1. non-crystalline Te0.54Se0.22As0.19S0.05: ML-r2SCAN+D3 (remark: a learned potential made the glass) formation energy 0.08 eV/atom
2. amorphous Ti76Sb24 oxide: ML-r²SCAN (remark: a learned potential made the glass) formation energy -2.52 eV/atom
3. amorphous Ge24Si31Sb5Te29S11: ML-r2SCAN+D3 (remark: a learned potential made the glass) formation energy 0.00 eV/atom
4. non-crystalline S0.82Si0.1As0.08: ML-r2SCAN+D3 (remark: a learned potential made the glass) formation energy -0.16 eV/atom
5. amorphous Si85La15 oxynitride with 9% N: ML-r²SCAN (remark: a learned potential made the glass) formation energy -2.83 eV/atom
6. non-crystalline Se0.88Ge0.12: ML-r2SCAN+D3 (remark: a learned potential made the glass) formation energy -0.01 eV/atom
7. non-crystalline Se0.65Ge0.2Sb0.15: ML-r2SCAN+D3 (remark: a learned potential made the glass) formation energy -0.19 eV/atom
8. non-crystalline silicon strontium aluminum oxynitride (Sr/(Si+Sr+Al) = 0.14, Al/(Si+Sr+Al) = 0.13, N/(N+O) = 0.4): ML-r²SCAN (remark: a learned potential made the glass) formation energy -2.20 eV/atom
9. amorphous Ge10Sb19Se43S28: ML-r2SCAN+D3 (remark: a learned potential made the glass) formation energy -0.14 eV/atom
10. amorphous Ge41Te47Se12: ML-r2SCAN+D3 (remark: a learned potential made the glass) formation energy 0.02 eV/atom
11. non-crystalline Te0.82Ge0.18: ML-r2SCAN+D3 (remark: a learned potential made the glass) formation energy 0.09 eV/atom
12. non-crystalline Se0.59Sb0.25Ge0.08Si0.08: ML-r2SCAN+D3 (remark: a learned potential made the glass) formation energy -0.22 eV/atom
13. amorphous Si56Sr28Mg16 oxide: ML-r²SCAN (remark: a learned potential made the glass) formation energy -3.07 eV/atom
14. non-crystalline Se0.5As0.28Ga0.14Ge0.08: ML-r2SCAN+D3 (remark: a learned potential made the glass) formation energy -0.21 eV/atom
15. non-crystalline gallium calcium yttrium oxynitride (Ca/(Ga+Ca+Y) = 0.43, Y/(Ga+Ca+Y) = 0.03, N/(N+O) = 0.21): ML-r²SCAN (remark: a learned potential made the glass) formation energy -2.27 eV/atom
16. amorphous As88Sc12 oxide: ML-r²SCAN (remark: a learned potential made the glass) formation energy -1.99 eV/atom